compound & space group & functional & electron band mass [mₑ] \\
\hline
K3Li2IO6 & C2/m & ML-r2SCAN+U & 0.6 \\
Y2AgCuO4 & R-3m & ML-r2SCAN meta-GGA & 0.8 \\